Estimates, from a fitted model

# ML-estimated thermal conductivity [W m⁻¹ K⁻¹]; ML-estimated melting point [kelvin]
CsYbF4: 1.7 1300
RbLa3Se5: 0.9 1700
STe: 1.9 590
CsSrPO4: 1.4 1600
CuMgSiO4: 4.2 1700
NaBiSO: 1.2 1000
KH4FeCl3O2: 1.3 580
InGeSe3: 1.5 1000
Ca4ErAl3O10: 2.1 2000
Pr3Al5O12: 7.7 2100
Mg2Si0.16Ge0.84: 4.0 1300
Ag0.2Cu0.55InLi0.2Te2: 1.4 990
LaTm3S6: 1.6 1900
CsSnI5: 0.33 570
Sr0.7Ca0.3F2: 3.7 1600